Surrogate-model predictions

Mo2N(101) on Re(0001) by ML-estimated r2SCAN+rVV10 -> work of separation per unit area 5.51 J m⁻²
TiSe(10-10) on Ni3Si(110) by ML-estimated r2SCAN+rVV10 -> work of separation per unit area 2.9 J m⁻²
Ru(0001) on ZrIr3(111) by ML-estimated r2SCAN+rVV10 -> work of separation per unit area 5.95 J m⁻²
NbB2(0001) on HfGe2(010) by ML-estimated r2SCAN+rVV10 -> work of separation per unit area 4.52 J m⁻²
K(110) on PtIn2(111) by ML-estimated r2SCAN+rVV10 -> work of separation per unit area 0.92 J m⁻²
NbP(101) on Pd(100) by ML-estimated r2SCAN+rVV10 -> work of separation per unit area 4.11 J m⁻²
P63/mmc Mg(10-10) on C2/m CuNbO3(021) by ML-estimated r2SCAN+rVV10 (remark: this method failed a lab check: work of separation) -> work of separation per unit area 1.74 J m⁻²
MoSi2(110) on BiI3(0001) by ML-estimated r2SCAN+rVV10 (remark: this method failed a lab check: work of separation) -> work of separation per unit area 1.06 J m⁻²